# Machine-learning estimates for possibly hypothetical materials

ML-r2SCAN+rVV10 predicts that Rb2SnBrCl5 in C2, monoclinic has a hole effective mass mh* of 2.1 mₑ. ML-r2SCAN+rVV10 gives NaUS3 in Pm-3m a hole effective mass mh* of 0.6 mₑ. ML-HSE06 with spin-orbit coupling where it matters, averaged at 300 K, over all directions predicts that Mn2OS in P-3m1, trigonal has a ⟨mh*⟩ (HSE06) of 1.2 mₑ. ML-r2SCAN+rVV10 predicts that RuOF2 in Immm has a hole effective mass mh* of 0.5 mₑ. ML-r2SCAN+rVV10 gives ZrHI2 in Cm, monoclinic a hole effective mass mh* of 1.2 mₑ. ML-r²SCAN gives Sr2LuCu2VO8 in I4/mcm, tetragonal a hole effective mass mh* of 0.9 mₑ. ML-r2SCAN+rVV10 gives C15H11YO3 in P-1, triclinic a hole effective mass mh* of 8 mₑ. ML-r²SCAN predicts that CsSb(PO4)2 in P-3, trigonal has a hole effective mass mh* of 4 mₑ. ML-r2SCAN+rVV10 gives C12I8Ag2FeN8 in C2/c, monoclinic a hole effective mass mh* of 8 mₑ. ML-r²SCAN gives NdPS4 in I41/a, tetragonal a hole effective mass mh* of 1.4 mₑ. ML-r2SCAN+U predicts that SrMgZrTiAl4O12 in P1 has a hole effective mass mh* of 7 mₑ. ML-r²SCAN predicts that K3BN2 in P21/c, monoclinic has a hole effective mass mh* of 9 mₑ. ML-r²SCAN gives PmTaBr8 in P-1, triclinic a hole effective mass mh* of 3 mₑ. ML-r²SCAN gives Ca11Mg3Sn9O32 in P21/c a hole effective mass mh* of 5 mₑ. ML-r2SCAN+rVV10 gives BaLiScTe2S in Cmcm, orthorhombic a hole effective mass mh* of 0.5 mₑ. ML-r2SCAN+rVV10 gives In2TeSe4 in P-1, triclinic a hole effective mass mh* of 0.9 mₑ.